Values estimated by a neural network for real and hypothetical materials (not simulated directly).

ML-DFT (r2SCAN) run on TiCo4Ag [F-43m] finished: free-carrier plasma frequency = 4.09 eV
ML-r2SCAN+rVV10 run on Ta4MoOS9 [R3m, No. 160] finished: free-carrier plasma frequency = 1.79 eV
ML-DFT (r2SCAN) run on Ba3SrZn [P2_1/m, No. 11] finished: free-carrier plasma frequency = 1.43 eV
ML-r2SCAN+rVV10 run on Ce6Sb2OCl [Fm-3m, No. 225] finished: free-carrier plasma frequency = 2.78 eV
ML-DFT (r2SCAN) run on Sr3Mg4Zn2BiSb2 [P3m1] finished: free-carrier plasma frequency = 2.71 eV
ML-DFT (r2SCAN) run on YTaNb6Al2Pt7 [Cmmm, No. 65] finished: free-carrier plasma frequency = 4.05 eV
ML-DFT (r2SCAN) run on La2YVCu10Si [Cm, No. 8] finished: free-carrier plasma frequency = 2.16 eV
ML-DFT (r2SCAN) run on Ti2Ir3Ag2 [R3m, No. 160] finished: free-carrier plasma frequency = 3.31 eV
ML-r2SCAN, from the Fermi surface run on Sc2ZnN [Cmcm, No. 63] finished: average unscreened plasma frequency = 3.03 eV
ML-DFT (r2SCAN) run on Ag2AsSe3 [Fdd2, No. 43] finished: free-carrier plasma frequency = 1.84 eV
ML-DFT (r2SCAN) run on Y4In4CoCu5Sn6S2 [Pm, No. 6] finished: free-carrier plasma frequency = 3.06 eV
ML-DFT (r2SCAN) run on Pd5Rh4Si14 [P2_1/c, No. 14] finished: free-carrier plasma frequency = 3.08 eV